Surrogate-model predictions

crystal  symmetry  case  functional  result
monoclinic ZrO2  -  La_Zr-Na_i complex  estimated HSE06  binding energy when E_F lies at mid-gap 0.35 eV
bixbyite Y2O3  -  first-neighbour pair formed by interstitial Fe and a single Co interstitial  ML-predicted HSE06  binding energy (positive if they attract) (Co_i(+2) + Fe_i(+1) → Co_i–Fe_i(+3)) -0.38 eV
3C-SiC  -  complex of Ga at a C site and N at a Si site  estimated HSE06  association energy for Ga_C(+1) + N_Si(+1) → Ga_C–N_Si(+2) 1.53 eV
c-BN  -  yttrium at a boron site paired with an extra, interstitial hydrogen atom  surrogate HSE06  energy gain upon Y_B(0) + H_i(-1) → Y_B–H_i(-1) 0.87 eV
crystalline InGaZnO4, with Ga and Zn ordered in rows  -  1NN complex of the La-on-Ga substitution with Cd substituting for Ga  estimated HSE06  binding energy (attraction positive) for Cd_Ga(0) + La_Ga(0) → Cd_Ga–La_Ga(0) 0.25 eV
In0.5Ga0.5As, with In and Ga in alternate (001) planes (the real alloy is mostly random)  -  Ga_As-Nb_In pair  ML-estimated HSE06  binding energy associated with Ga_As(0) + Nb_In(0) → Ga_As–Nb_In(0) 1.53 eV
zinc-blende GaAs  F-43m  complex of a W_Ga substitution and a F_i interstitial  ML-HSE06  binding energy of the pair in charge state -1 0.35 eV
cubic BAs  -  C occupying one As site paired with substitutional Te on the As site at nearest-neighbour distance  estimated HSE06  binding energy (positive if they attract) (C_As(-1) + Te_As(+1) → C_As–Te_As(0)) 0.57 eV
rock-salt magnesia  -  complex of interstitial vanadium and magnesium-site phosphorus  surrogate HSE06 hybrid DFT  E_b for (P_Mg-vanadium_i)′′ from P_Mg′′ + vanadium_i^{×} (positive means attraction) 3.38 eV
α-Al2O3  R-3c  one C atom in place of a host Al atom in the first coordination shell of the Co interstitial  surrogate HSE06  E_B (neutral) 4.83 eV
Hf0.5Zr0.5O2 in hafnia's polar orthorhombic form, with Hf and Zr in alternate (001) planes  -  W_Hf substitutional defect and the Hf vacancy side by side  surrogate HSE06  binding energy of the complex formed via W_Hf(-4) + v_Hf(-4) → W_Hf–v_Hf(-8) -1.42 eV
zinc-blende GaSb  -  Cl_Sb-Ge_Ga complex  estimated HSE06  association energy for Cl_Sb(0) + Ge_Ga(+1) → Cl_Sb–Ge_Ga(+1) 0.49 eV
β-Ga2O3  C2/m  one B atom in place of a host Ga atom and Ga occupying one O site side by side  estimated HSE06  complex binding energy, B_Ga(0) + Ga_O(-1) → B_Ga–Ga_O(-1) 1.22 eV
2H-WS2  -  complex of an extra, interstitial Cr atom and a H interstitial  estimated HSE06  binding energy (Fermi level at the conduction band's bottom) 1.28 eV
diamond (C)  -  O on C's site next to interstitial N  estimated HSE06  binding energy when E_F lies at mid-gap 4.41 eV
cassiterite (SnO2)  -  sodium interstitial beside interstitial hydrogen  ML-HSE06  charge-neutral pair binding energy -0.23 eV
bixbyite In2O3  Ia-3  Re_In-Na_i pair  ML-estimated HSE06  binding energy (positive if they attract) (Re_In(+3) + Na_i(+1) → Re_In–Na_i(+4)) -1.04 eV
β-Si3N4  P63/m  I at a site normally held by N and a single Cd atom replacing Si side by side  ML-HSE06  reaction energy gain for Cd_Si(0) + I_N(+2) → Cd_Si–I_N(+2) 1.92 eV
quartz (SiO2)  P3221  interstitial Na beside a Li interstitial  ML-predicted HSE06  pair binding energy at total charge 0 2.18 eV
2H-MoS2  -  Ba_Mo substitution next to substitutional Re on the Mo sublattice  surrogate HSE06  stabilization energy of the pair in Ba_Mo(-2) + Re_Mo(+1) → Ba_Mo–Re_Mo(-1) 0.97 eV
hafnon, HfSiO4  -  first-neighbour pair formed by substitutional B on the Hf site and Cd occupying one Hf site  surrogate HSE06  energy lowering upon pairing, B_Hf(+1) + Cd_Hf(0) → B_Hf–Cd_Hf(+1) 1.08 eV
tetragonal SnO  -  Ti substituting for Sn immediately neighbouring the F interstitial  surrogate HSE06  energy gain upon Ti_Sn(0) + F_i(-1) → Ti_Sn–F_i(-1) 0.21 eV
wurtzite BeO  -  complex of B on the Be site and B at a Be site  ML-HSE06  binding energy, neutral complex from neutral partners 3.21 eV
rutile GeO2  P42/mnm  nearest-neighbor pair of antimony substituting for germanium and copper substituting for germanium  ML-HSE06  stabilization energy of the pair in Cu_Ge(-2) + Sb_Ge(+1) → Cu_Ge–Sb_Ge(-1) 1.03 eV
zinc-blende ZnSe  -  Ge_Zn substitutional defect adjacent to S at a site normally held by Se  ML-estimated HSE06  binding energy at E_F = mid-gap 0.08 eV
zinc-blende InP  F-43m  substitutional B on the In site with a single Hf atom replacing In as its nearest neighbour  ML-predicted HSE06  binding energy (positive if they attract) (between neutral defects) -0.01 eV
monoclinic HfO2  -  Re_Hf-W_Hf pair  ML-predicted HSE06  fixed-charge binding energy for Re_Hf(+2) + W_Hf(+2) → Re_Hf–W_Hf(+4) -0.66 eV
tetragonal SrTiO3  -  Ni at an interstitial site and interstitial Li on neighbouring sites  ML-estimated HSE06  binding energy (positive if they attract) (Li_i(+1) + Ni_i(0) → Li_i–Ni_i(+1)) 0.05 eV
2H-AlN  -  Re on Al's site next to interstitial Al  ML-estimated HSE06  binding energy in the neutral charge state 3.26 eV
zinc-blende AlAs  F-43m  fluorine atom occupying an arsenic site paired with an extra, interstitial hydrogen atom  surrogate HSE06  stabilization energy of the pair in F_As(+1) + H_i(-1) → F_As–H_i(0) 1.69 eV
wurtzite GaN  P63mc  nearest-neighbor pair of Hf in place of one Ga atom and an Al_Ga substitution  surrogate HSE06  energy gain upon Al_Ga(0) + Hf_Ga(+1) → Al_Ga–Hf_Ga(+1) 0.02 eV
cubic Sc2O3  Ia-3  C on Sc's site next to F on O's site  ML-HSE06  binding energy of the complex formed via C_Sc(-1) + F_O(+1) → C_Sc–F_O(0) 1.11 eV